Surrogate-model predictions

Task: estimate the ML-predicted DFT (r2SCAN) result for migration of the Mg<sub>Zr</sub>–V<sub>Zr</sub> pair in tetragonal zirconium dioxide [P4<sub>2</sub>/nmc, tetragonal] (-6 charge state).
Answer: migration barrier 2.6 eV

Task: estimate the ML-hybrid DFT (HSE06) result for the Cu-Ni pair (Cu<sub>i</sub>–Ni<sub>i</sub>) in polar orthorhombic hafnia [Pca2<sub>1</sub>, orthorhombic] (remark: shallow levels aren't counted).
Answer: transition level above valence band (+6/+5) 0.59 eV

Task: estimate the ML-estimated hybrid DFT (HSE06) result for the As-Cu pair (As<sub>Al</sub>–Cu<sub>i</sub>) in alpha-aluminum oxide.
Answer: binding energy (positive if they attract) (As_Al(-2) + Cu_i(0) → As_Al–Cu_i(-2)) 2.27 eV

Q: What does ML-predicted hybrid DFT (HSE06) give for the As-O pair (As<sub>Si</sub>–O<sub>Si</sub>) in alpha-quartz silica [P3<sub>2</sub>21, trigonal]?
A: The binding energy (positive if they attract) (As_Si(+1) + O_Si(+1) → As_Si–O_Si(+2)) is -0.47 eV.

Q: What does ML-estimated hybrid DFT (HSE06) give for Be on Ga's site next to Y on Ga's site in wurtzite GaN [P63mc] (remark: shallow levels aren't counted)?
A: The transition level above valence band (0/-1) is 0.57 eV.

Q: What does ML-predicted hybrid DFT (HSE06) give for Ga on B's site next to I on N's site in BN [F-43m] (remark: shallow levels aren't counted)?
A: The transition level above valence band (+1/0) is 4.95 eV.

Task: estimate the surrogate hybrid DFT (HSE06) result for the Bi-N pair (Bi<sub>C</sub>–N<sub>C</sub>) in 4H-silicon carbide.
Answer: binding energy (positive if they attract) (Bi_C(+1) + N_C(+1) → Bi_C–N_C(+2)) -0.14 eV

Q: What does estimated hybrid DFT (HSE06) give for the In-Re pair (In<sub>Ga</sub>–Re<sub>Ga</sub>) in β-gallium(III) oxide [C2/m, monoclinic] (remark: shallow levels aren't counted)?
A: The transition level above valence band (+2/+1) is 2.48 eV.